| compound | method | remark | electron injection barrier [eV] |
|---|---|---|---|
| monolayer α-In2Se3 (octahedral In down) on NiTe2 | ML-r2SCAN+rVV10 with HSE06 band edges | this method failed a lab check | -0.33 |
| monolayer GeS on ZrSiSe | ML-r2SCAN+rVV10 with HSE06 band edges | this method failed a lab check | 1.69 |
| IrO2(110)–monolayer MoS2 interface | ML-r2SCAN+rVV10 with HSE06 band edges | this method failed a lab check | 1.25 |
| monolayer SnS on Pb(110) | ML-r2SCAN+rVV10 with HSE06 band edges | this method failed a lab check | 0.77 |